Rough figures, taken from calculations and perturbed at random

| Formula | Space group | Case | Functional | Remark | Result |
|---|---|---|---|---|---|
| h-BN | P63/mmc | Al on B's site next to Mg on B's site | approximate HSE06 | Al_B–Mg_B(0) has rearranged away from the named sites; Al_B–Mg_B(-1) is lower with its parts further apart | transition level above valence band (0/-1) 1.76 eV |
| polar orthorhombic HfO₂ | Pca2₁ | defect pair of aluminum substituting for hafnium and magnesium substituting for hafnium | approximate HSE06 | the host may rearrange around Al_Hf–Mg_Hf(-1) | transition level above valence band (-1/-3) 1.95 eV |